Approximate values from a learned model for possibly hypothetical materials (not simulated directly):

orthorhombic HgAs2 (space group Pna21) by ML-HSE06 -> estimated band gap 1.04 eV
tetragonal BiAlSb2 (space group P42/nmc) by ML-HSE06 -> estimated band gap 0.37 eV
tetragonal AgCuCdSiS4 (space group I-4) by ML-DD-RSH-CAM with spin-orbit coupling -> estimated band gap 2.79 eV
triclinic CeAgH2Ir3Br17 (space group P-1) by ML-HSE06 -> estimated band gap 0.61 eV
tetragonal Ca3GeO5 (space group P4/ncc) by ML-GW (G₀W₀@r2SCAN) -> estimated band gap 5.85 eV
C13H16Br2O2S (space group P-1) by ML-HSE06 -> estimated band gap 4.65 eV
tetragonal Sr2TcCoO6 (space group P-42m) by ML-HSE06 -> estimated band gap 0.89 eV
monoclinic Ca3Hf2ZrN6 (space group C2/m) by ML-GW (G₀W₀@r2SCAN) -> estimated band gap 1.55 eV
In3PtF (space group P2) by ML-G0W0 with spin-orbit coupling -> estimated band gap 0.30 eV
monoclinic Cs3PaSn2Te6 (space group C2/m) by ML-HSE06 -> estimated band gap 1.54 eV
Mg20Ti8Al9Fe3O40 (space group P1) by ML-HSE06 -> estimated band gap 1.63 eV
monoclinic La3Ge2Br (space group C2/m) by ML-HSE06 -> estimated band gap 0.00 eV
La3BCBr3 (space group P21/m) by ML-HSE06 -> estimated band gap 0.00 eV
hexagonal ZrPd6As4 (space group P-6m2) by ML-HSE06 -> estimated band gap 0.00 eV
KCaMgBiSi4O12 (space group C2) by ML-HSE06 -> estimated band gap 5.52 eV
tetragonal LiCu2TaTe4 (space group P-42m) by ML-HSE06 -> estimated band gap 1.79 eV